Machine-learning estimates, not calculations

| crystal | space group | system | theory | result |
|---|---|---|---|---|
| theta-Al2O3 | C2/m | interstitial H next to interstitial N | estimated HSE | binding energy E_b (energy released on pairing) for Hᵢ• + Nᵢ•• -> (Hᵢ–Nᵢ)••• -1.11 eV |
| wurtzite GaN | P63mc | Cl on N's site next to Mn on Ga's site | ML-estimated HSE | binding energy E_b (energy released on pairing) for Fermi energy at mid-gap 1.49 eV |
| monoclinic HfO₂ | #14 | nitrogen-silicon pair (Nᵢ–Si_O) | estimated HSE | binding energy E_b (energy released on pairing) for neutral pair from neutral constituents 3.45 eV |
| 4H-SiC | - | tantalum-fluorine pair (Ta_Si–F_C) | ML-predicted HSE | binding energy E_b (energy released on pairing) for F_C••• + Ta_Si• -> (F_C–Ta_Si)•••• -0.73 eV |